Ca2MgIr4P3(001) [P-4m2] was studied in ML-r2SCAN, where its electron work function equals 2.93 eV.